Surrogate-model predictions for materials that may not exist (not simulated directly)

ditantalum boride in #58, V_B[0], boron-rich environment
functional: ML-DFT-r2SCAN
change in net magnetic moment: 0.00 μB

Br₃CsKLi in #11
functional: ML-r²SCAN+rVV10 shifted to the HSE06 gap
589 nm refractive index: 1.66

SSe₅Y₄ in #12
functional: ML-r²SCAN+rVV10
C66: 28.7 GPa

CInRhY₂ in #123
functional: ML-DFT-r2SCAN
ε″ (interband, 2 eV): 15.4

cubic SiC₂N₄(110) grown on trigonal Ho₂O₂Se(0001), coincidence cell 2
functional: ML-r²SCAN+rVV10
shortest nearest-neighbor distance across the interface: 1.72 Å

Mg₇Mn₅O₁₆V₄ in #99
functional: ML-r²SCAN+U
vib. free energy (200 K): 58.0 meV per atom

BaFSbSe₂ in #2
functional: ML-DFT-HSE06
predicted energy gap including spin-orbit interaction: 1.87 eV

Fe₃Mg₂Pt₅Ta₆V₄ in #129
functional: ML-DFT-r2SCAN
daylight transmission at 10 nm thickness: 17.6 %

Ba₃In₈Mg₄Sr₃ in #12
functional: ML-DFT-r2SCAN
average sound speed v_avg: 2.27 km/s

tetragonal CaMoO₄(001) grown on orthorhombic InPO₄(011)
functional: ML-r²SCAN+rVV10
shortest nearest-neighbor distance across the interface: 2.16 Å

Hf2Zr2Pd in C2/m
functional: ML-DFT-r2SCAN
remark: probably metallic, and in good metals electrons carry most of the heat
minimum phonon thermal conductivity: 0.577 W m⁻¹ K⁻¹

K₂PtRh₂S₄ in #2
functional: ML-r²SCAN shifted to the HSE06 gap
direct-transition absorption coefficient α(589 nm): 8.6 per μm

Y2TaMnSi2 in P-4m2
functional: ML-DFT-r2SCAN
T_D: 367 K

amorphous Al52Si48 oxynitride with 30% N
functional: ML-r²SCAN with HSE06's shift
remark: a learned potential made the glass; this method failed a lab check
n (λ = 633 nm): 1.740

CaAu3Ga3 in P21/m
functional: ML-DFT-r2SCAN
ε″ (interband, 1 eV): 53.3

Cd₆Ni₅Ru in #12
functional: ML-DFT-r2SCAN
interband ε_2 averaged over 800–2500 nm: 42.1

AlO₅Sr₂Y in #8
functional: ML-r²SCAN + SOC
SOC-induced conduction-band spin splitting: 0.0 meV

BaCaRh in #51
functional: ML-DFT-r2SCAN
minimum plasma energy ħω_p: 2.06 eV

ZrHf2Ge2 in P4/mbm
functional: ML-DFT-r2SCAN
interband ε_2 averaged over 800–2500 nm: 26.1

GaGeHf₆Si₄Y in #35
functional: ML-r²SCAN+rVV10
total DOS at the Fermi energy: 0.416 per eV per atom

Ti2CoPd9 in P4/mmm
functional: ML-DFT-r2SCAN
product of resistivity and electron mean free path along the least favourable axis: 38.8 ×10⁻¹⁶ Ω m²

C₂NiRu in #38
functional: ML-DFT-r2SCAN
550 nm reflectance: 49.9 %

IrNiRh₆ in #123
functional: ML-DFT-r2SCAN
ε″ (interband, 0.5 eV): 198

Cu₈RhRu₃Zn₁₂ in #65
functional: ML-DFT-r2SCAN
CIELAB lightness L*: 81.8